{"formula": "Pnma Ni2Si(001) on F-43m HfPdSn(100)", "xc": "ML-r²SCAN+rVV10 with HSE06 band edges", "remark": "this method failed a lab check", "electron injection barrier [eV]": 0.26}
{"formula": "CeAgTe4", "sg": "P4mm", "xc": "ML-r²SCAN+rVV10", "formation energy from the elements [eV per atom]": -0.76}
{"formula": "SnCaAs2", "sg": "I-42d, no. 122", "xc": "ML-HSEsol", "static dielectric constant": 14.3}
{"formula": "K2FrAs", "sg": "P63cm, no. 185", "case": "Fr/K site exchange, charge: 0", "xc": "ML-DFT (r2SCAN)", "energy cost of swapping two nearby atoms [eV]": 0.10}
{"formula": "amorphous Cu oxynitride with 13% N", "xc": "ML-r²SCAN+rVV10", "remark": "a learned potential made the glass", "E [GPa]": 66}
{"formula": "InAlAs (81.25% In)/GaP interface, pseudomorphic on InP(110)", "xc": "ML-HSE06+SOC", "remark": "this method failed a lab check", "conduction-band edge of GaP above that of In0.8125Al0.1875As [eV]": 0.08}
{"formula": "VS", "sg": "P-6m2, no. 187", "case": "S_{i} diffusion, path: the easiest", "xc": "ML-r²SCAN on a learned potential's paths", "migration barrier [eV]": 0.93}
{"formula": "AuMn14S2", "sg": "R-3, no. 148", "case": "Au/Mn site exchange, charge: 0", "xc": "ML-DFT (r2SCAN)", "energy cost of swapping two nearby atoms [eV]": -0.04}
{"formula": "AlGeAsO6", "sg": "P42nm", "xc": "ML-DFT (r2SCAN)", "r2SCAN-BTE orientationally averaged lattice thermal conductivity at room temperature in the isotopically pure limit [W/(m K)]": 35}
{"formula": "Sc(0001) on MgCO3(10−14) (calcite structure)", "xc": "ML-r²SCAN+rVV10 with HSE06 band edges", "electron injection barrier [eV]": 1.76}
{"formula": "ReRbO2F4", "sg": "P-421m, no. 113", "xc": "ML-r²SCAN+rVV10", "hole eff. mass [m0]": 35}
{"formula": "Ir2MoSi", "sg": "Fm-3m, no. 225", "xc": "ML-DFT (r2SCAN)", "compression modulus [GPa]": 306}
{"formula": "Ca4GeSiO8", "sg": "F-43m", "case": "(011) surface", "xc": "ML-DFT (r2SCAN)", "specific surface energy [J m⁻²]": 1.00}
{"formula": "Cmc21 Cs2Se3(110)/Fd-3m Ge(100) interface", "xc": "ML-r²SCAN+rVV10 with HSE06 band edges", "valence-band edge of Cs2Se3 above that of Ge [eV]": -1.17}
{"formula": "Sr20H20Be2MnI4O2", "sg": "P-1, no. 2", "xc": "ML-r²SCAN+rVV10", "effective mass of electrons [m0]": 1.94}
{"formula": "InAg2F5", "sg": "Cmcm, no. 63", "xc": "ML-DFT (r2SCAN)", "hole eff. mass [m0]": 5.0}
{"formula": "BaVCrHCO", "sg": "C2/m, no. 12", "xc": "ML-DFT (r2SCAN)", "predicted bandgap [eV]": 0.00}
{"formula": "Ni2Ga3/Ge(001) interface", "xc": "ML-DFT (r2SCAN)", "γ_int [J m⁻²]": 1.06}
{"formula": "amorphous Al0.14Si0.43Te0.43", "xc": "ML-r²SCAN with HSE06's shift", "remark": "a learned potential made the glass; this method failed a lab check", "predicted Tauc-plot optical bandgap [eV]": 1.17}
{"formula": "Nb2V2BiO11", "sg": "C2/m", "xc": "ML-r²SCAN+rVV10", "formation energy from the elements [eV per atom]": -2.55}
{"formula": "TiP2O7", "sg": "P-1, no. 2", "xc": "ML-hybrid DFT (HSE06)", "optical permittivity ε_opt": 3.05}
{"formula": "GaLiSiTe4", "sg": "I-4, no. 82", "case": "temperature: 300", "xc": "ML-r²SCAN+rVV10", "r2SCAN-BTE orientationally averaged lattice thermal conductivity at room temperature in the isotopically pure limit [W/(m K)]": 3.3}
{"formula": "Ga2ScGe", "sg": "P4/mmm, no. 123", "case": "(212) facet", "xc": "ML-DFT (r2SCAN)", "Ead of F using r²SCAN [eV]": -1.60}
{"formula": "Ti in Mo at 400 K", "xc": "ML-DFT (r2SCAN)", "free energy of grain boundary segregation [eV]": -0.15}
{"formula": "CaSr3S4", "sg": "Cmmm, no. 65", "xc": "ML-r²SCAN and r²SCAN+rVV10", "optical permittivity ε_opt": 4.39}
{"formula": "stack with a mixed oxide of barium (50%) and europium (50%) between amorphous SiO2 and amorphous HfO2", "xc": "ML-DFT (r2SCAN)", "remark": "a learned potential made the glass; this method failed a lab check; the HfO2 is largely crystalline", "Vth change [V]": -0.968}
{"formula": "TaPaY2Rb2B2O12", "sg": "C2/c, no. 15", "xc": "ML-DFT (r2SCAN)", "effective mass of electrons [m0]": 34}
{"formula": "Fm-3m Ag(100) on F-43m AlAs(100)", "xc": "ML-r²SCAN+rVV10 with HSE06 band edges", "remark": "this method failed a lab check", "electron injection barrier [eV]": 1.08}
{"formula": "Ir3FeGa2Cr2Be2", "sg": "P-1, no. 2", "xc": "ML-DFT (r2SCAN)", "formation energy from the elements [eV per atom]": -0.34}
{"formula": "MgRbF3", "sg": "P63/mmc, no. 194", "case": "S replacing F (SF)", "xc": "ML-r²SCAN with HSE06 band edges", "remark": "further charges may be stable", "charge-state transition level (0/-) referenced to the VBM [eV]": 5.26}
{"formula": "RhTcHf2", "sg": "P4/mmm, no. 123", "xc": "ML-DFT (r2SCAN)", "predicted bandgap [eV]": 0.00}
{"formula": "InNb3O6", "sg": "P21/c", "case": "(11-1) surface", "xc": "ML-RPBE", "RPBE-calculated chlorine adsorption energy ΔE_Cl* [eV]": -1.20}